Machine-learning estimates, not calculations

rhombohedral NaScO₂ (101̄4)/trigonal ZrS₂ (0001) / ML-predicted r2SCAN+rVV10 / work of separation: 0.43 J/m²
tetragonal TaO₂ (110)/cubic ZnTe (110) / ML-predicted r2SCAN+rVV10 (remark: this method failed a lab check: work of separation) / work of separation: 0.55 J/m²